Within ML-r²SCAN shifted to the HSE06 gap, LiY4AuO8 in Cmmm is found to have an Abbe number of 31.5.
Within ML-r2SCAN, La2AgRu3Al4 in P-4m2 is found to have a Poisson's ratio ν of 0.368.
Within ML-r2SCAN, AlPbO(BO3) in Pnma is found to have a me* along c of 0.97 m₀.
Within ML-r2SCAN, TiMo3Lu2N2 in I4/m (remark: probably metallic, and in good metals electrons carry most of the heat) is found to have a theoretical minimum κL of 1.10 W/(m·K).
Within ML-r2SCAN, SrCaCu4 in Cm is found to have a bulk modulus −V(∂P/∂V) of 55 GPa.
SrBi2YTe4 in P2/m was studied in ML-r2SCAN, where its reflectance at 633 nm equals 35.3 %.
Within ML-r²SCAN+rVV10 shifted to the HSE06 gap, B15H17AuISe5 in P-1 is found to have a long-wavelength index of refraction of 2.08.
Within ML-r²SCAN+U, Cs2PuO3 in P2_12_12_1 is found to have a magnetization M of 0.343 μ_B/atom.
Within ML-r2SCAN, V5GaSi2 in I4/mcm is found to have a reflectance at 450 nm of 49.9 %.
A (110) slab of CuInSeS in I2_12_12_1 (from the bulk band edges) was studied in ML-HSE06, where its electron affinity equals 4.68 eV.
Within ML-r2SCAN, the point defect V_{Sc}^{×} in Sc6IrZn5 in Cmmm (Sc-rich) is found to have an E_f (unrelaxed) of 2.60 eV.
Within ML-r2SCAN, Fe2IrPt in Pmm2 is found to have a Re(ε) at 633 nm of 2.8.
Within ML-r²SCAN+rVV10, Cu (111) on top of MgF2 (101) (remark: this method failed a lab check) is found to have a W_adh (upper limit 2 × metal surface energy) of 0.50 J/m2.
Within ML-r2SCAN, TlAu7O8F8 in I2_13 is found to have an elastic stiffness C44 of 13.9 GPa.
MgSiSnHgP2N2 in I-4 was studied in ML-r2SCAN, where its maximum longitudinal piezoelectric modulus e equals 0.43 C/m2.
Within ML-r²SCAN+rVV10, La2ZnSe in Cmcm is found to have a B/G of 2.43.